Approximate values: calculated results with some random noise added.

We report the approximate r²SCAN (Ansatz, on a learned potential's structure, mesh ang: 32) per-defect segregation energy for a Σ27(115) grain boundary in Cu with S for its tight atom, in a 2-fold cell as about -0.17 eV.
What does approximate HSE06+SOC give for the electron barrier from Hg<sub>0.125</sub>Mg<sub>0.875</sub>S into Zn<sub>0.4375</sub>Cd<sub>0.5625</sub>S of the Hg<sub>0.125</sub>Mg<sub>0.875</sub>S–Zn<sub>0.4375</sub>Cd<sub>0.5625</sub>S heterointerface, strained to GaAs (110)? -0.5 eV.
For the acceptor ionization energy (0/-) of N on O's site in rutile SnO2 (P42/mnm), approximate HSE06 yields about 2.67 eV.
For a F-on-O substitution complexed with a B-on-Be substitution in wurtzite beryllium oxide (#186) (remark: B_Be–F_O can rearrange into a lower defect), approximate HSE06 gives the donor ionization energy (+/0) as about 3.62 eV.
In the case of B for Si in plane 3 (site 2, with 4 Si as neighbours) at a contact of amorphous Ni0.50Si0.50 on Si, sample 1, the segregation energy ΔE<sub>seg</sub> vs. bulk from approximate r²SCAN (VASP, relaxed) is -0.34 eV.
In the case of C on O's site next to Zn on Al's site in alpha-Al2O3 (R-3c) (remark: C_O–Zn_Al(-2) is lower with its parts further apart; C_O–Zn_Al(-3) has rearranged away from the named sites), the (2-/3-) CTL above the VBM from approximate r²SCAN is about 4.16 eV.
If approximate r²SCAN is used for an interstitial hydrogen impurity at the film-substrate interface of GaAs on Ge(110) (1.46×10¹⁴ per cm²) (remark: another sort of site lies lower), the resulting relative energy of the interface interstitial (main interface site as zero) is 0.0 eV.
Density functional theory with approximate HSE06 puts the solute partitioning energy from silicon into Si<sub>0.5</sub>Ge<sub>0.5</sub> for Mg_Ge or Mg_Si at the Si<sub>0.5</sub>Ge<sub>0.5</sub>/Si(110) interface (1.19×10¹⁴ per cm²) (remark: another sort of site lies lower; the alloy is an ordered stand-in) at -0.48 eV.
Question: For interstitial O complexed with a Ta-on-Zr substitution in baddeleyite (zirconia) (remark: Ta_Zr–O_i(-2) is lower with its parts further apart), what is the E<sub>b</sub> for Fermi level at the conduction band minimum (positive if bound) in approximate HSE06? Answer: 0.21 eV.
The free energy change per solute atom on segregation from the bulk to grain boundaries for Sc in the Ag matrix (T = 550 K), according to approximate r²SCAN, is 0.1 eV.
According to approximate r²SCAN, the vacancy formation energy (VFE) for Au migration by the vacancy mechanism in Ti (P63/mmc, hcp, on Ti's site, paired with a vacancy of Ti) equals 2.69 eV.
At the approximate r²SCAN level, the free energy change per solute atom on segregation from the bulk to grain boundaries for N in the Ti matrix (T = 800 K) is -0.10 eV.
When a crystalline Ag electrode on a-ZrO<sub>2</sub>, interfacial oxygen 4.5 nm⁻² (remark: a learned potential made the glass; doubtful) is treated with approximate r²SCAN with HSE06 band edges, the Φ<sub>Bp</sub> is about 2.0 eV.
If approximate HSE06 is used for N on O's site next to a vacancy of O in anatase TiO2 (I41/amd) (remark: N_O–v_O(+1) is lower with its parts further apart; a level of N_O–v_O may be missing), the resulting E<sub>b</sub> for neutral defects (positive if bound) is about 2.45 eV.
The short answer is that the approximate r²SCAN upper bound on the migration barrier in the (1 0 0) plane for migration of the He interstitial in orthorhombic nickel monosilicide (#62) is 0.75 eV.
